ML estimates for possibly hypothetical materials.

formula	space group	theory	highest thickness coupling coefficient k_t² [%]
Sr$_2$GdInS$_5$	Cmc2$_1$	ML-r²SCAN+rVV10 and r²SCAN	2.39
KYGeSe$_4$	P2$_1$	ML-r²SCAN+rVV10 and r²SCAN	0.95
Bi$_{15}$ScV$_{16}$O$_{64}$	I$\bar{4}$m2	ML-DFT-r2SCAN	0.74
NaCaP	P$\bar{6}$2m	ML-r²SCAN+rVV10 and r²SCAN	0.18
Li$_2$MgSnTe$_4$	I$\bar{4}$2m	ML-r²SCAN+rVV10 and r²SCAN	0.24
Mg3Al4Ga2Te6Se6	R3m	ML-r²SCAN+rVV10 and r²SCAN	0.88
yttrium gallium borate	R32	ML-DFT-r2SCAN	2.46
GeSe	R3m	ML-r²SCAN+rVV10 and r²SCAN	23.92
Ca$_4$B$_6$O$_{13}$	I$\bar{4}$3m	ML-DFT-r2SCAN	0.35
Gd$_3$CuSiS$_7$	P6$_3$	ML-r²SCAN and HSE06	7.72
CsMgCl3	R3m	ML-r²SCAN+rVV10 and r²SCAN	1.41
melilite-type Eu$_2$MnSi$_2$O$_7$	-	ML-PBEsol+U	0.00